Surrogate-model predictions

polar orthorhombic HfO2, single N atom replacing O and the Lu-on-Hf substitution on neighbouring sites by ML-HSE06 -> energy gain upon Lu_Hf(-1) + N_O(+3) → Lu_Hf–N_O(+2) 0.68 eV
3C-SiC in F-43m, Mo on C's site next to vanadium (V, which isn't a vacancy) on C's site by ML-predicted HSE06 -> E$_{bind}$ (positive if bound) for Mo$_{C}^{+1}$ + vanadium$_{C}^{0}$ → (Mo$_{C}$–vanadium$_{C}$)$^{+1}$ 0.72 eV